Approximate values from a learned model for materials that may not exist

SbON (space group P21/c) | ML-r2SCAN | directionally averaged lattice thermal conductivity κ_l at 300 K for a monoisotopic composition (Peierls–Boltzmann equation, r2SCAN) 8.0 W m⁻¹ K⁻¹